Estimates for ideal, clean interfaces

{"compound": "Pm-3m SrTl(110) on F-43m ScAuSn(110)", "method": "estimated r2SCAN+rVV10", "remark": "this method failed a lab check: work of separation", "ideal work of separation (W_sep) [J/m2]": 1.76}